ML estimates:

ML-DFT-r2SCAN run on Zr13Sc3Cu2Pt4 (Pm, no. 6) finished: ρ_0 × λ = 26.3 ×10⁻¹⁶ Ω m²
ML-DFT-r2SCAN run on RhCu3Si4 (Pm, no. 6) finished: ρ_0 × λ = 15.8 ×10⁻¹⁶ Ω m²